Calculated results with some random noise added

When Bi on Si's site next to C on Si's site in diamond cubic Si [Fd-3m] is calculated with approximate hybrid DFT (HSE06), the complex binding energy for Bi_Si^0 + C_Si^0 + e⁻ ⇌ (Bi_Si–C_Si)^-1 (energy released on pairing) is 0.55 eV.
We ran approximate hybrid DFT (HSE06) on a Ti_Hf-In_Hf pair in monoclinic HfO2 and found that its complex binding energy for In_Hf^-1 + Ti_Hf^-1 ⇌ (In_Hf–Ti_Hf)^-2 (energy released on pairing) is -0.46 eV.
We ran approximate hybrid DFT (HSE06) on a Vac_Si-B_C pair in 4H-SiC (remark: B_C–v_Si can rearrange into a lower defect; v_Si can rearrange into a lower defect) and found that its complex binding energy for B_C^-1 + Vac_Si^-2 ⇌ (B_C–Vac_Si)^-3 (energy released on pairing) is 0.39 eV.
We ran approximate hybrid DFT (HSE06) on a La_Zr-La_Zr pair in monoclinic ZrO2 (remark: the host may rearrange around La_Zr–La_Zr(+2); the host may rearrange around La_Zr(+1)) and found that its complex binding energy for La_Zr^+1 + La_Zr^+1 ⇌ (La_Zr–La_Zr)^+2 (energy released on pairing) is 0.84 eV.
We ran approximate hybrid DFT (HSE06) on a F_i-Zn_Ga pair in wurtzite GaN [No. 186] (remark: Zn_Ga–F_i(+1) can rearrange into a lower defect; Zn_Ga–F_i can rearrange into a lower defect; F_i can rearrange into a lower defect) and found that its complex binding energy for Zn_Ga^0 + F_i^+1 ⇌ (Zn_Ga–F_i)^+1 (energy released on pairing) is 0.5 eV.
When a Ti_Al-Ga_Al pair in alpha-Al2O3 is calculated with approximate hybrid DFT (HSE06), the complex binding energy for Fermi level in the middle of the gap (energy released on pairing) is 0.18 eV.
We ran approximate hybrid DFT (HSE06) on a Na_i-Al_Si pair in quartz (SiO2) [No. 154] and found that its complex binding energy for Fermi level at the valence band maximum (energy released on pairing) is -0.05 eV.
We ran approximate hybrid DFT (HSE06) on P on In's site next to Se on P's site in zinc-blende InP [F-43m] and found that its complex binding energy for P_In^+1 + Se_P^+1 ⇌ (P_In–Se_P)^+2 (energy released on pairing) is 0.07 eV.
When interstitial H next to interstitial H in CaF2 [Fm-3m] is calculated with approximate hybrid DFT (HSE06), the complex binding energy for Fermi level in the middle of the gap (energy released on pairing) is 1.04 eV.